# Machine-learning estimates (not calculations)

## Na in Ag at 850 K
ML-r²SCAN results
Gibbs energy of GB segregation: -0.23 eV

## Ba₆Fe₁₂Pd₁₃Rh₅ (P3)
ML-r²SCAN results
electrical resistivity at 300 K: 54 μΩ-cm

## CsThZrTe₆ (Amm2)
ML-r²SCAN+rVV10 results
bulk elastic modulus: 25.2 GPa

## double-layer Nb₃Br₈
ML-r²SCAN+rVV10 results
remark: this method failed a lab check
work of separation W_sep: 0.235 J/m²

## Li₂Zr₃N₄(0001) surface (R3̄m)
ML-r²SCAN results
γ_surf: 0.28 J/m²

## (Eu,Tb)Ox-inserted amorphous SiO₂/HfO₂ (inserted cations: 50% Eu, 50% Tb)
ML-r²SCAN results
remark: a learned potential made the glass; this method failed a lab check; the HfO2 is largely crystalline
ΔVth: -0.428 V

## Cs2P2S6 (Immm), (100) surface
ML-r²SCAN results
ionization potential: 5.40 eV

## Ga₀.₆₂₅In₀.₃₇₅N/ZnO heterostructure on ZnO(0001)
ML-HSE06 + spin-orbit coupling results
remark: this method failed a lab check
barrier height for holes going from In₀.₃₇₅Ga₀.₆₂₅N to ZnO: 0.28 eV

## Bi₅TiVSO₁₅(100) surface (C2)
ML-r²SCAN results
γ_surf: 0.60 J/m²

## ReB2 on AlGaN2(10-10)
ML-r²SCAN with HSE06 band edges results
remark: this method failed a lab check
n-type barrier height: 1.47 eV

## In₂Br₂Cl (P1̄)
ML-r²SCAN+rVV10 results
CBM effective mass: 0.61 m_0

## Cd(101̄0)/1L-PtS₂
ML-r²SCAN+rVV10 with HSE06 band edges results
remark: this method failed a lab check
n-type barrier height: 0.72 eV

## ZnTe(110) contacted by Lu₅Si₃
ML-r²SCAN results
areal energy density of the interface: -0.16 J/m²

## InAl₃Sb₄ (P4̄3m)
ML-HSE06 results
predicted band gap: 1.49 eV

## AcH₂(111) [Fm3̄m] on a Zn₂SnO₄(001) [Imma] [spinel (100)] substrate
ML-r²SCAN+rVV10 with HSE06 band edges results
remark: this method failed a lab check
n-type barrier height: -0.21 eV

## ZnS/GaP₀.₇₅As₀.₂₅ heterostructure on InP(001)
ML-HSE06 + spin-orbit coupling results
remark: this method failed a lab check
barrier height for electrons going from ZnS to GaAs₀.₂₅P₀.₇₅: -0.16 eV